Estimates from a network trained on simulations.

ML-r2SCAN+rVV10 run on Zn3BeO4 (I-42m) finished: B/G = 2.78
ML-DFT (r2SCAN) run on Zr4MnCu (No. 189) finished: B/G = 3.41
ML-r2SCAN+U run on BaMnSi3O9 (No. 188) finished: B/G = 1.89
ML-DFT (r2SCAN) run on RaAlH5 (No. 33) finished: B/G = 1.58